Surrogate-model predictions

θ-Al2O3 (C2/m), nearest-neighbour pair of Cd occupying one Al site and Fe at a site normally held by Al / ML-HSE06 / binding energy with pair and constituents neutral: 0.61 eV
baddeleyite-type HfO2, Al_Hf substitution paired with lutetium at a hafnium site / ML-predicted HSE06 / binding energy (attraction positive) for Al_Hf(-1) + Lu_Hf(-1) → Al_Hf–Lu_Hf(-2): -0.01 eV
zinc-blende GaAs, nearest-neighbour configuration of one C atom in place of a host As atom and W on the Ga sublattice / ML-estimated HSE06 / equilibrium binding energy at the conduction band's bottom: 0.07 eV
monoclinic ZrO2, Na on Zr's site next to a vacancy of O / ML-predicted HSE06 / binding energy evaluated at mid-gap: 2.13 eV
4H-SiC, complex of O on the Si site and a Cr interstitial / estimated HSE06 / binding energy of the complex formed via O_Si(0) + Cr_i(0) → O_Si–Cr_i(0): 2.71 eV
bixbyite In2O3, C on O's site next to interstitial Fe / surrogate HSE06 / binding energy (positive if they attract) (C_O(+4) + Fe_i(0) → C_O–Fe_i(+4)): 0.2 eV
beta-Ga2O3 (C2/m), Mg_Ga substitution paired with a Re atom occupying a Ga site / estimated HSE06 / defect-pair binding energy for Mg_Ga(-1) + Re_Ga(+1) → Mg_Ga–Re_Ga(0): 0.47 eV
c-Si, Mo_Si substitution next to Te at a Si site / ML-HSE06 / binding energy (positive if they attract) (between neutral defects): 1.1 eV
zinc-blende AlAs, complex of Si substituting for Al and a single P atom replacing Al at nearest-neighbour separation / ML-predicted HSE06 / binding energy (positive if they attract) (Fermi level at mid-gap): -0.08 eV
hexagonal GaN, La on Ga's site next to Te on N's site / ML-predicted HSE06 / binding energy (positive if they attract) (La_Ga(+1) + Te_N(+2) → La_Ga–Te_N(+3)): 0.41 eV
HfZrO4 (Pc), Ti in place of one Hf atom paired with Zn at a Zr site, an ordered alloy / ML-HSE06 / complex binding energy for total charge -4: -0.42 eV
wurtzite AlN, substitutional Ga on the Al site paired with Na occupying one Al site at nearest-neighbour distance / surrogate HSE06 / pair binding energy (Ga_Al(0) + Na_Al(-1) → Ga_Al–Na_Al(-1)): 0.03 eV
β-Si3N4, titanium at a silicon site paired with a C_i interstitial / ML-estimated HSE06 / binding energy, neutral complex from neutral partners: 0.83 eV